| Compound | Symmetry | Theory | Hole-polaron mass m_pol [m₀] |
|---|---|---|---|
| PoSn2O6 | P42/mnm | ML-r²SCAN | 3.10 |
| CsBa6Hf2TlSe12 | C2/c, no. 15 | ML-r2SCAN+rVV10 and r2SCAN | 3.18 |